Machine-learning estimates, not calculations

Pt occupying one Si site and a single Co interstitial side by side in silicon was studied in surrogate HSE06 (remark: shallow levels aren't counted), where its transition level above valence band (0/-1) equals 0.86 eV.
Within ML-estimated HSE06, Ag on Zn's site next to Ga on O's site in wurtzite ZnO [P63mc] (remark: shallow levels aren't counted) is found to have a ε(+1/0) − E_V of 1.61 eV.
An Al_Hf substitution paired with a Mn interstitial in o-HfO2 [Pca21] was studied in ML-HSE06 (remark: shallow levels aren't counted), where its 0/-1 level relative to the VBM equals 4.07 eV.
A complex of an Ag_Ga substitution and Ti on the Ga site in β-Ga2O3 was studied in estimated HSE06 (remark: shallow levels aren't counted), where its transition level for 0/-1 relative to the VBM equals 1.53 eV.
Hf on interstitial sites [+2] in SnO2 (rutile) was studied in ML-predicted r2SCAN, where its hopping barrier for long-range diffusion equals 1.75 eV.
The Cr_i defect directly beside Be occupying one La site in hexagonal La2O3 [P-3m1] was studied in surrogate HSE06, where its binding energy (positive if they attract) (Be_La(-1) + Cr_i(-1) → Be_La–Cr_i(-2)) equals 1.16 eV.
C on Al's site next to interstitial Li in θ-Al2O3 [C2/m] was studied in estimated HSE06, where its defect-pair binding energy for C_Al(-2) + Li_i(+1) → C_Al–Li_i(-1) equals 2.49 eV.
Gallium on the nitrogen site paired with a Cr_i interstitial in α-GaN was studied in ML-HSE06 (remark: shallow levels aren't counted), where its energy of the +1/0 transition below the conduction band bottom equals 1.1 eV.
Within estimated HSE06, an extra K atom between lattice sites and a single Ca atom replacing Si on neighbouring sites in α-quartz SiO2 (remark: shallow levels aren't counted) is found to have a thermodynamic 0/-1 level above the valence band of 2.28 eV.
A defect pair of silicon-site boron and silicon-site vanadium in zinc-blende Si₀.₅Ge₀.₅ [F4̄3m] (long-range-ordered alloy) was studied in ML-DFT-HSE06, where its complex binding energy for neutral pair from neutral constituents (isolated defects minus complex) equals 0.44 eV.
Within ML-predicted HSE06, gallium at a silicon site next to nitrogen on the oxygen site in orthorhombic Si2N2O (remark: shallow levels aren't counted) is found to have an energy of the -1/-2 transition above the valence band top of 3.4 eV.
Within ML-HSE06, migration of interstitial manganese in ZrO2 [P21/c] (monoclinic, charge 0) is found to have a kinetic barrier to long-range diffusion of 2.56 eV.
A nearest-neighbor pair of an O_Se substitution and fluorine in place of one selenium atom in 2H-WSe2 [P63/mmc] was studied in ML-predicted HSE06 (remark: shallow levels aren't counted), where its transition level above valence band (+1/0) equals 0.82 eV.
Mobile interstitial Mn, q = +2 in HfZrO4 (ordered ferroelectric) was studied in ML-estimated HSE06, where its activation energy for migration equals 2.49 eV.
Within surrogate r2SCAN, Ta_Be with a neighbouring V_Be in the +1 charge state in BeO [P63mc] (wurtzite) is found to have a long-range migration barrier of 2.55 eV.
Within surrogate HSE06, a Hf_Cd substitution paired with the Cd vacancy in zinc-blende CdTe is found to have a binding energy (positive if they attract) (Hf_Cd(+2) + v_Cd(0) → Hf_Cd–v_Cd(+2)) of 0.31 eV.
Within ML-DFT-HSE06, the complex formed by vanadium replacing Si and interstitial vanadium in 4H-SiC is found to have a complex binding energy (energy released on pairing) for vanadium(Si)^{-1} + vanadium(i)^{0} → (vanadium(Si)-vanadium(i))^{-1} of 1.39 eV.
A complex of a Ni atom at an interstitial site and an extra, interstitial O atom in cubic BN was studied in estimated HSE06, where its pair binding energy at total charge -1 equals 2.1 eV.
Within estimated HSE06, the Cu_Y-Sc_Y complex in bixbyite Y2O3 is found to have a charge-neutral pair binding energy of 0.36 eV.
Mo_int in the +2 charge state in CaF2 (fluorite-type) was studied in ML-r2SCAN, where its rate-limiting migration barrier equals 2.21 eV.
Within ML-estimated HSE06, Mn at a site normally held by Al and the V_N defect on neighbouring sites in wurtzite AlN is found to have a fixed-charge binding energy for Mn_Al(-1) + v_N(+1) → Mn_Al–v_N(0) of 1.52 eV.
Within surrogate HSE06, In on Ga's site next to interstitial vanadium (V, which isn't a vacancy) in zinc-blende GaAs [F-43m] is found to have an E<sub>bind</sub> for (In<sub>Ga</sub>-vanadium<sub>i</sub>)<sup>0</sup> formed from In<sub>Ga</sub><sup>0</sup> + vanadium<sub>i</sub><sup>0</sup> (energy cost of separating the pair) of 0.09 eV.
The interstitial Re atom carrying total charge +2 in ZrSiO4 [I41/amd] (zircon-type) was studied in ML-estimated HSE06, where its hopping barrier for long-range diffusion equals 1.38 eV.
Within ML-predicted HSE06, a nearest-neighbor pair of Si on the Ti site and F on the O site in anatase TiO2 is found to have a complex binding energy for total charge +2 of -0.01 eV.